Estimates from a network trained on simulations for possibly hypothetical materials (not calculations)

(11-3)-oriented monoclinic Bi2GeS5 surface [P2_1/c, #14] / ML-r²SCAN+rVV10 / ionization potential: 6.01 eV
I41md NbAs(001) on P21/m V2O5(001) / ML-r²SCAN+rVV10 with HSE06 band edges (remark: this method failed a lab check) / Ec − EF at the interface: 0.23 eV
interface of CaxPb1−xTiO3 (x = 0.5) with LaxBi1−xScO3 (x = 0.5) (substrate: KTaO3(001)) / an ML model of a dielectric-dependent hybrid+SOC (remark: this method failed a lab check) / conduction band offset (second layer relative to the first layer): 1.14 eV
rhombohedral strontium calcium zinc telluride (Sr3CaZn16Te20) [R3m, #160] / ML-DFT-HSE06 / ε∞: 7.04